Estimates, from a fitted model

# ML-estimated bulk modulus K [GPa]; ML-estimated volume per atom [Å^3]; ML-estimated thermal conductivity k [W m⁻¹ K⁻¹]
Ca₀.₂₈Na₀.₇₂Mg₀.₄₆Ti₀.₅₄Si₂O₆: 104 11.7 3.05
Ba₀.₉₂Ni₄Sb₇.₉₆Sn₄.₀₄: 80 24 14.5
Be₂GeLa₂S₇: 61 21 1.51
SrCo2S2O: 64 18.0 2.13
Al₂Li₅N₃ (R-3m, no. 166): 89 9.3 15.1
Pd₂Te: 128 17.8 10.9
ClO₄Sm: 54 14.8 1.80
Na3LuBe3B2S9: 42.8 18.6 1.92
Ni2FeH6: 130 5.9 20.0
La2AgC: 58 25 5.2
BiLiSe₂ (R-3m, no. 166): 42.1 24 0.81
Cl₆CoEr₂Rb₂S₂: 25.4 27 0.98
Al₂CaO₇Sm₂ (I4/mmm, no. 139): 172 11.2 3.47
Pd₀.₈Ni₀.₂: 187 14.1 78
bismuth selenochloride: 30.0 27 0.98
AsCl5 (C2/m): 7.8 29 1.33
MnO₄Sc: 157 11.0 5.7
Ba6Fe2Sb8O29: 112 14.3 2.49
cadmium hexafluorozirconate: 21.6 17.5 2.74
CeP₆V₆: 140 14.5 4.93
NaNi₃ (I4/mcm, no. 140): 111 13.3 31.0
B₂BaFe₂O₇: 90 12.0 4.59
Sr₀.₈Ba₁.₂YCu₃O₆.₈₅: 110 13.2 5.7
AgGaO₁.₈₅S₀.₁₅: 113 13.6 1.67